Surrogate-model predictions

crystal & theory & remark & work of separation W$_{sep}$ [J/m²] \\
\hline
PdHg(101) on an AlB$_{2}$(0001) substrate & estimated r2SCAN+rVV10 & - & 2.8 \\
SnO2-terminated BaSnO$_{3}$(001)/Na(110) interface & estimated r2SCAN+rVV10 & this method failed a lab check: a work of adhesion's change between two substrates & 1.8 \\